ML estimates for real and hypothetical materials (not calculations)

ordered Al0.5Ga0.5 [Fmmm] | ML-DFT (r2SCAN) | elastic constant (C66): 16.6 GPa
Be(0001)/Ta-terminated TaN(10−12) (tungsten carbide structure) | ML-r²SCAN+rVV10 | spacing: 1.77 Å
P4/mbm Nb3B2(111) on P63mc ZnO(10-10) | ML-r²SCAN+rVV10 | shortest distance across: 1.92 Å
Ca2CdTeO6 [P21/c] | ML-hybrid DFT (HSE06) | estimated least direct gap: 4.07 eV